Estimates, from a fitted model

Table. ML-estimated energy gap [eV].
Ni3P6S29Zr3 is 1.79
K2LaGe2Se7 is 2.14
Ca0.2Sr0.8Ga2O4 is 4.75
SmIn0.85V0.15O3 is 3.12
Cu2.1Zn1.04Sn0.1325Ge0.3975Si0.43Se4 is 1.53
ClEu4S8Sb3 is 1.48
CsNi0.4W1.6O6 is 3.13
PPrS2Se4Si is 2.38
In13O21Tl3 is 2.92
Ag2O3P is 2.91
ZnIn2Se3.17Te0.83 is 1.71
MnO4Te is 2.52
Ce0.92Gd0.08O2 is 3.17
Na0.5GePb0.875Ba0.875S4 is 2.54
AgClKMnO8 is 1.83
Sn0.79Al0.21O2 is 4.17